FeNiGa(0001) surface (P63/mmc, no. 194); ML-r2SCAN; workfunction 4.13 eV